Machine-learning estimates for materials that may not exist

At the ML-HSE06 level, monoclinic BaAgHg2Rh2O10 (Cm, no. 8) shows an estimated bandgap of 0.18 eV.
At the ML-r2SCAN level, amorphous Al0.49Zr0.29Sr0.22O1.535 (remark: a learned potential made the glass) shows a static relative permittivity εr of 13.0.
According to ML-HSE06+SOC, Al0.9375Ga0.0625As/Hg0.5Zn0.5S0.75Se0.25 on GaAs(001) (remark: this method failed a lab check) has a VBM of Al0.9375Ga0.0625As relative to Hg0.5Zn0.5S0.75Se0.25 of 0.42 eV.
At the ML-HSE06 level, the trigonal Ba3MnTa2O9(01-12) surface (P-3m1, no. 164) (from the bulk band edges) shows an ionisation energy of 5.05 eV.
According to ML-r2SCAN+rVV10 with HSE06 band edges, interstitial Os in Ga3AlSb4 (P-43m) (in the growth that favours it most) (remark: further charges may be stable) has a formation energy (EF = Eg/2) of 3.66 eV.
According to ML-r2SCAN, Sm on InP(110) has a specific interfacial energy of -3.61 J/m^2.
At the ML-r2SCAN level, the interface between Nb3Be and a-ZrO2 (remark: a learned potential made the glass; this method failed a lab check) shows an eWF of 3.92 eV.
At the ML model of a dielectric-dependent hybrid+SOC level, the SrSn0.75Ti0.25O3–KTaO3 heterointerface, strained to SrHf0.5Sn0.5O3 (001) (remark: this method failed a lab check) shows a CBM of KTaO3 relative to SrSn0.75Ti0.25O3 of -1.05 eV.
According to ML-r2SCAN+rVV10, hexagonal MgTe(10-10) grown on hexagonal AlN(10-10), coincidence cell 2 (remark: this method failed a lab check) has an interfacial work of separation of 1.08 J/m^2.
According to ML-r2SCAN and r2SCAN+rVV10, Ca12Bi4PN3 (Im-3m) has a total (electronic + ionic) dielectric constant of 28.8.
According to ML-r2SCAN, VRuPt2 (P4/mmm) has a shear modulus μ of 157 GPa.
At the ML-r2SCAN level, the monoclinic ordered K1.5Na0.5HfO3(001) surface (C2/m, no. 12) shows a surface energy per unit area of 0.74 J/m^2.
At the ML-r2SCAN+rVV10 with HSE06 band edges level, the interface between Sb(0001) and LiNbO3(11−20) shows a φBn of 1.10 eV.
At the ML-r2SCAN level, monoclinic MgZrCo2Au4 (C2/m, no. 12) shows a bare plasma frequency ωpl of 3.24 eV.
At the ML-DD-r2SCANH with spin-orbit coupling level, monoclinic Ca2Ga2GeO7 (P21, no. 4) shows an estimated bandgap of 6.65 eV.
At the ML-r2SCAN+rVV10 level, amorphous As37P21Se16Te26 (remark: a learned potential made the glass) shows a mass density of 4.64 g cm⁻³.
At the ML-r2SCAN+rVV10 with HSE06 band edges level, a tetragonal Pt2Si(112) contact on cubic PrN(100) (remark: this method failed a lab check; 4f levels left out) shows a φBn of -0.31 eV.
At the ML-r2SCAN+rVV10 level, ThTiTe6 in bilayer form (remark: this method failed a lab check) shows a work of adhesion of 0.343 J/m^2.
At the ML-r2SCAN with HSE06 band edges level, the Cr/AlN(0001) interface (remark: this method failed a lab check) shows a φBn of 2.93 eV.
At the ML-r2SCAN+rVV10 level, the interface between Sn(100) and CaCO3(10−14) (remark: this method failed a lab check) shows an interfacial work of separation of 0.37 J/m^2.
At the ML-PBEsol level, the triclinic In2Ge3N4(121) surface (P-1, no. 2) shows a surface energy per unit area of 0.67 J/m^2.
According to ML-r2SCAN+D3, amorphous As11Sb5Se84 (remark: a learned potential made the glass) has a ΔE_form of 0.04 eV atom⁻¹.
According to ML-r2SCAN+rVV10, Pnma Ni2Si(101) on F-43m GaAs(110) (remark: this method failed a lab check) has an interfacial work of separation of 1.82 J/m^2.
According to ML-r2SCAN+rVV10 with HSE06 band edges, the interface between Ag(111) and Li2SiO3(100) has a φBn of 3.74 eV.
According to an ML model of a dielectric-dependent hybrid+SOC, the β-AlIn0.5Ga0.5O3–β-Al0.75In0.5Ga0.75O3 heterointerface, strained to β-AlIn0.5Ga0.5O3 (001) (remark: this method failed a lab check) has a VBM of β-AlIn0.5Ga0.5O3 relative to β-Al0.75In0.5Ga0.75O3 of -0.09 eV.
According to ML-r2SCAN with HSE06 band edges, antisite O on the Co sublattice (O_Co) in orthorhombic Be31CoO32 (Fmm2, no. 42) (remark: further charges may be stable) has a donor level (0/+1) above Ev of 1.07 eV.
According to ML-r2SCAN+rVV10, the interface between Rh(001) and Na2O(110) (remark: this method failed a lab check) has an interfacial work of separation of 1.51 J/m^2.
According to ML-r2SCAN+rVV10, the cubic TiGe53(110) surface (F-43m, no. 216) has an ionisation energy of 4.83 eV.
At the ML-HSE06 level, tetragonal Hf2InAs3Se11 (P4/mmm, no. 123) shows an estimated bandgap of 1.03 eV.
According to ML-r2SCAN, tetragonal SrMgAgSi2 (I-4m2, no. 119) has a bare plasma frequency ωpl of 4.31 eV.
According to ML-HSE06+SOC, Ge/Si0.96875Sn0.03125 on Si0.75Ge0.25(110) (remark: this method failed a lab check) has a CBM of Si0.96875Sn0.03125 relative to Ge of -0.28 eV.
According to ML-r2SCAN+rVV10 with HSE06 band edges, Ba incorporated on the Cs sublattice (Ba_Cs) in triclinic Cs5Th6Ga2As6P7 (P1, no. 1) (in the growth that favours it most) (remark: further charges may be stable) has a formation energy (EF = Eg/2) of 0.44 eV.